Output of a DFT surrogate

| compound | symmetry | functional | hole mass [m_e] |
|---|---|---|---|
| Cl12Mg7S10Sr | R3m | ML-r2SCAN meta-GGA | 8 |
| NaNdTe4 | P4/nbm | ML-r²SCAN+rVV10 | 0.4 |